Values estimated by a neural network

[ML-r2SCAN shifted to the HSE06 gap] BaCaGe2O6 [No. 15]: n(589 nm) = 1.77
[ML-r2SCAN+rVV10 shifted to the HSE06 gap] FrCsYbCl4 [No. 139]: n(589 nm) = 1.70
[ML-r2SCAN+U shifted to the HSE06 gap] NaCoF4 [No. 12]: n(589 nm) = 1.52
[ML-r2SCAN+rVV10 shifted to the HSE06 gap] C13Cl11P3O2 [P-1]: n(589 nm) = 1.93
[ML-r2SCAN+rVV10 shifted to the HSE06 gap] K2NaGaSb2 [No. 72]: n(589 nm) = 3.65
[ML-r2SCAN+rVV10 shifted to the HSE06 gap] olivine-type Mg2SiSe4: n(589 nm) = 2.53
[ML-r2SCAN shifted to the HSE06 gap] SrPd(TeO4)2 [No. 148]: n(589 nm) = 2.10
[ML-r2SCAN+rVV10 shifted to the HSE06 gap] C23I40Cl2O5 [No. 1]: n(589 nm) = 2.28
[ML-r2SCAN+U shifted to the HSE06 gap] K2MnSn3O8 [No. 160]: n(589 nm) = 1.81
[ML-r2SCAN shifted to the HSE06 gap] Na2BeGeSe4 [No. 82]: n(589 nm) = 2.46
[ML-r2SCAN+rVV10 shifted to the HSE06 gap] Ca6Cd6Ga4Cl19F9 [No. 2]: n(589 nm) = 1.88
[ML-r2SCAN+U shifted to the HSE06 gap] Tl2MnF5 [No. 15]: n(589 nm) = 1.77
[ML-r2SCAN shifted to the HSE06 gap] KSn3O4N5 [No. 14]: n(589 nm) = 2.09
[ML-r2SCAN+rVV10 shifted to the HSE06 gap] HgGaAlTe4 [No. 82]: n(589 nm) = 3.55
[ML-r2SCAN+rVV10 shifted to the HSE06 gap] C10H12Cl4MnN2 [No. 87]: n(589 nm) = 1.76
[ML-r2SCAN+rVV10 shifted to the HSE06 gap] CuTiBr6 [No. 12]: n(589 nm) = 2.64